Neural-network predictions for possibly hypothetical materials (not first-principles results)

Calculations on tetragonal SrZr2Ge2 (space group I4/mmm) with ML-DFT-r2SCAN yield a g(E_F) of 0.491 per eV per atom.
With ML-DFT-HSE06, we obtain for Rb5AuO2Se (space group P4/mmm) a bandgap calculated with spin–orbit coupling (SOC) of 2.25 eV.